intermetallic Nb2W6Mo3 (space group C2/m, monoclinic) was studied in ML-DFT-r2SCAN, where its CIELAB lightness L* equals 80.

intermetallic Ba2In17 (space group R-3m, rhombohedral) was studied in ML-DFT-r2SCAN, where its CIELAB lightness L* equals 92.

Within ML-DFT-r2SCAN, Si5PdPt2 (space group I4/mmm, tetragonal) is found to have a CIELAB lightness L* of 77.

Mn2FeCo2RuNb2 (space group P-4m2) was studied in ML-DFT-r2SCAN, where its CIELAB lightness L* equals 80.

Within ML-DFT-r2SCAN, Sr4Ta3H10 (space group Pm-3m) is found to have a CIELAB lightness L* of 61.

Si7Ag7As4Pd35W5 (space group P4/mmm, tetragonal) was studied in ML-DFT-r2SCAN, where its CIELAB lightness L* equals 81.

Mn3Co6Te8Pd3Se18 (space group R3m, rhombohedral) was studied in ML-r²SCAN+rVV10, where its CIELAB lightness L* equals 73.

intermetallic Ta6Mn5Co (space group Immm, orthorhombic) was studied in ML-DFT-r2SCAN, where its CIELAB lightness L* equals 80.

Within ML-DFT-r2SCAN, intermetallic CrPd2In4 (space group R-3m, rhombohedral) is found to have a CIELAB lightness L* of 80.

Within ML-DFT-r2SCAN, ordered Mg0.5Zn1.5PdSi (space group P-43m, cubic) is found to have a CIELAB lightness L* of 76.

Within ML-DFT-r2SCAN, CaRh3C (calcium rhodium carbide) (space group Pm-3m, cubic) is found to have a CIELAB lightness L* of 81.

Within ML-r²SCAN+rVV10, AgS (silver sulfide) (space group Cmcm, orthorhombic) is found to have a CIELAB lightness L* of 47.

Within ML-DFT-r2SCAN, intermetallic Nb2AgZn (space group Pmmm, orthorhombic) is found to have a CIELAB lightness L* of 79.

TaNi2TeSe (space group Pnma, orthorhombic) was studied in ML-r²SCAN+rVV10, where its CIELAB lightness L* equals 73.

Within ML-DFT-r2SCAN, CaZnSn4 (space group Cmcm) is found to have a CIELAB lightness L* of 88.

Within ML-DFT-r2SCAN, intermetallic CaNi4Sn2 (space group Cmmm, orthorhombic) is found to have a CIELAB lightness L* of 77.